Estimates, from a fitted model

# ML-estimated thermal conductivity λ [W m⁻¹ K⁻¹]; ML-estimated Knoop hardness [GPa]
Si₀.₉₇Ge₀.₀₃O₂ = 5.1, 11
LuPtAs₂ = 7.6, 4.0
LiIn₀.₉Lu₀.₁F₄ = 2.62, 2.1
MnSe₃As = 3.41, 1.5
CeOGaS₂ = 1.69, 4.7
CsDyW₂O₈ = 2.25, 4.8
CaSiSe₃ (R3̄) = 1.55, 2.3
La₀.₂₅Y₀.₇₅NiSb = 1.85, 4.8
Cu₁.₉₉Zn₁.₀₃Sn₀.₉₉S₀.₇Se₃.₃ = 2.31, 2.6
Cs₁₂Gd₆Mn₂Se₁₇ = 0.72, 1.2
Na₂SnP₂ = 2.21, 2.4
NdGdGa2Co4W12 = 10.8, 10
K₂Al₅LiSnO₁₁ = 2.47, 6.5
Rb0.1Cs0.9F = 0.63, 0.49
BaSc₂S₄ (Pnma) = 2.01, 3.6
HfCoBi (F4̄3m) = 8.8, 5.7